None of the values below was calculated or measured; each is a machine-learned estimate of what the named method would yield. Some random noise has been added.

In this work, the E_b (neutral pair from neutral constituents, positive if bound) for a nitrogen–tellurium defect pair (N_i–Te_C) in 3C-silicon carbide at the ML-estimated hybrid DFT (HSE06) level is 1.4 eV.
The ML-estimated hybrid DFT (HSE06) binding energy (positive if they attract) (between neutral defects) for the complex formed by copper at an interstitial site and a zirconium atom occupying a silicon lattice site (Cu_i–Zr_Si) in zinc-blende Si0.5Ge0.5 (F-43m, #216, ordered alloy) is 1.9 eV.
Result for a single Sn2V defect in diamond-cubic Ge (Fd-3m) (remark: all defects neutral), ML-estimated hybrid DFT (HSE06) level, cumulative binding energy: 0.91 eV.
In this work, the complex binding energy for neutral defects (energy released on pairing) for Au in an interstitial position paired with Nb in an interstitial position in bixbyite In2O3 at the ML-estimated hybrid DFT (HSE06) level is 1.04 eV.
The table lists the ML-estimated hybrid DFT (HSE06) interstitial detachment energy (cost of moving the added interstitial far from the cluster, all species neutral) for germanium containing the C_i defect attached to a monovacancy with two Al substituted in its first shell as about 5.3 eV.
Entry for an interface between YGe (CrB type) and Si (110) containing the N_i defect (remark: an idealized interface): ML-estimated DFT (r2SCAN) solute segregation energy (energy with the dopant at its preferred interface site less that with it in the semiconductor) = about -3.0 eV.
The ML-estimated hybrid DFT (HSE06) number for the complex binding energy for neutral pair from neutral constituents (positive means attraction) of C on Al's site next to interstitial Cl in α-Al2O3 (R-3c) is 7.2 eV.
The short answer is that the ML-estimated DFT (r2SCAN) segregation energy (final minus initial energy as the dopant leaves the semiconductor interior for the best interface site) for substitutional C on the Ge site at the interface between Gd₃Si₅ (AlB2 type with ordered vacancies) and Ge (111) (remark: an idealized interface) is -0.9 eV.
For a substitutional Sb atom placed at the RhGe-on-SiGe (110) interface (remark: an idealized interface), ML-estimated DFT (r2SCAN) gives the interface segregation energy (referenced to the dopant inside the semiconductor, negative if the best interface site attracts it) as -0.9 eV.
Question: For a vacancy of S next to Ca on Zn's site in zinc-blende ZnS (F-43m), what is the E_b for neutral defects (energy released on pairing) in ML-estimated hybrid DFT (HSE06)? Answer: 1.2 eV.
For the Eb for neutral pair from neutral constituents (positive if bound) for Hf on Si's site next to interstitial Li in diamond cubic Si (Fd-3m), the ML-estimated hybrid DFT (HSE06) value is 0.7 eV.
Within the ML-estimated hybrid DFT (HSE06) approximation, the pairing energy (positive = bound) for neutral defects for a complex of substitutional P and the Ti interstitial in Si takes the value 0.55 eV.
For the W (110)-on-RhSi (001) interface carrying 11.5 atoms of S per square nanometre (remark: this method has passed no lab check, and failed one on pairs that react), the ML-estimated r2SCAN+rVV10 relaxed separation energy per unit area is 1.0 J m-2.
In the case of an extra Ti atom between lattice sites at an interface site in the Cu₃Se₂/Si (001) stack (remark: an idealized interface), the segregation energy per atom (most stable interface position minus a position inside the semiconductor) from ML-estimated DFT (r2SCAN) is -2.3 eV.
ML-estimated hybrid DFT (HSE06) puts the binding energy of the complex (neutral pair from neutral constituents, energy released on pairing) for the Pt_i–Ag_Si center in zinc-blende Si0.5Ge0.5 (an ordered alloy) at about 1.4 eV.
For a system consisting of a single Zn4V defect in diamond cubic Si (Fd3̄m, cubic) after capturing a single Co interstitial, the ML-estimated hybrid DFT (HSE06) trap binding energy (last interstitial only, all species neutral, positive if trapped) is 1.7 eV.
Note that the ML-estimated DFT (r2SCAN) impurity-modified work of separation for an interface holding 9.2 atoms of H per square nanometre between In (101) and VSi-terminated V₃Si (001) (remark: not checked against measurements) is 0.97 J m-2.
